Machine-learning estimates for possibly hypothetical materials (not calculations):

[ML-DFT (r2SCAN)] RbC3O3 (space group C2/m): vibrational free energy (600 K) = -8 meV/atom
[ML-DFT (r2SCAN)] Ti2PbC (space group P63/mmc): vibrational free energy (600 K) = -90 meV/atom
[ML-DFT (r2SCAN)] Au3TlCr8S16 (space group R3m): vibrational free energy (600 K) = -117 meV/atom
[ML-r²SCAN+rVV10] CuCoTe2 (space group Ibam): vibrational free energy (600 K) = -197 meV/atom
[ML-r²SCAN+rVV10] GeSbTe (space group Pnna): vibrational free energy (600 K) = -220 meV/atom
[ML-r²SCAN+U] Ni3MnO5 (space group R3): vibrational free energy (600 K) = -28 meV/atom
[ML-r²SCAN+U] NiSb2O6 (space group P-31m): vibrational free energy (600 K) = -25 meV/atom
[ML-DFT (r2SCAN)] Sr2Al2GaRuO9 (space group P-6m2): vibrational free energy (600 K) = -35 meV/atom
[ML-DFT (r2SCAN)] Mg2GeSnN4 (space group Pmn2_1): vibrational free energy (600 K) = -14 meV/atom
[ML-DFT (r2SCAN)] In2TiO5 (indium titanate) (space group Pnma): vibrational free energy (600 K) = -50 meV/atom
[ML-DFT (r2SCAN)] YIr3 (space group Pm-3m): vibrational free energy (600 K) = -195 meV/atom
[ML-DFT (r2SCAN)] InYO3 (space group P63/mmc): vibrational free energy (600 K) = -62 meV/atom